Surrogate-model predictions

[ML-HSE06] diamond-cubic Ge, In on Ge's site next to Zn on Ge's site: binding energy at E_F = the conduction band's bottom = -0.88 eV
[ML-estimated HSE06] fluorite CaF2, oxygen substituting for fluorine next to a nickel atom at an interstitial site (remark: shallow levels aren't counted): ε(+1/0) referenced to the valence band edge = 4.44 eV